# Properties predicted by machine learning for known or invented materials (not calculations)

We ran ML-r2SCAN on BaCa2Sc6O12 (space group P-6) and found that its energy-harvesting figure of merit FOM_max is 0.75 GPa. When Ba10GaS4N5 (space group C2/m) is calculated with ML-r2SCAN, the frequency of the highest phonon mode is 571 cm-1. We ran ML-r2SCAN on Na4CuPt3O8 (space group C2/m) and found that its valence-band density-of-states effective mass is 7.5 m0. When Cu18Sc17RhO36 (space group P-3m1) is calculated with ML-r2SCAN shifted to the HSE06 gap, the index of refraction at 589 nm is 2.28. We ran ML-r2SCAN with HSE06 band edges on the Mg vacancy in Mg5SeO4 (space group I4/mmm) (at the allowed chemical potentials that minimize its formation energy) (remark: further charges may be stable) and found that its defect formation energy ΔHD,q (q = +2, EF = EV) is 3.00 eV. When NpCu2Si2 (space group I4/mmm) is calculated with ML-r2SCAN, the ZPE is 36.8 meV atom⁻¹. We ran ML-r2SCAN+rVV10 on VOI2 (space group C2) (at 300 K) and found that its off-diagonal contribution to lattice thermal conductivity in percent is 1.2. We ran ML-r2SCAN+rVV10 and r2SCAN on Sr(ClO3)2 (strontium chlorate) (space group P2_1) and found that its mean energy of the longitudinal polar phonons is 35.7 meV.